# Machine-learning estimates for real and hypothetical materials (not first-principles results)

According to ML-r2SCAN, a crystalline Nb3Mo electrode on a-ZrO2, interfacial oxygen 2 nm⁻² (remark: a learned potential made the glass; this method failed a lab check) has an effective work function of 3.8 eV. According to ML-r2SCAN, a crystalline BaHf electrode on a-HfSiO4 (remark: a learned potential made the glass; this method failed a lab check) has an effective work function of 3.6 eV. At the ML-r2SCAN level, a Fe3Hf electrode on a-ZrO2 (remark: a learned potential made the glass; this method failed a lab check) shows an effective work function of 3.9 eV. According to ML-r2SCAN, SiTc on amorphous Al2O3 (remark: a learned potential made the glass; this method failed a lab check) has an effective work function of 4.2 eV. At the ML-r2SCAN level, a Ti3Mo electrode on a-ZrO2, interfacial oxygen 4.5 nm⁻² (remark: a learned potential made the glass; this method failed a lab check) shows an effective work function of 3.7 eV. According to ML-r2SCAN, a BaCo electrode on a-HfO2 (remark: a learned potential made the glass; this method failed a lab check) has an effective work function of 3.3 eV. According to ML-r2SCAN, a GaSi electrode on a-Al2O3 (remark: a learned potential made the glass; this method failed a lab check) has an effective work function of 4.0 eV. At the ML-r2SCAN level, a crystalline In3Ru electrode on a-ZrO2 (remark: a learned potential made the glass; this method failed a lab check) shows an effective work function of 4.0 eV.